Learned estimates of DFT results for known or invented materials (not first-principles results):

## double-layer GaGeSe3
ML-r²SCAN+rVV10 results
remark: this method failed a lab check
work of separation W_sep: 0.260 J m-2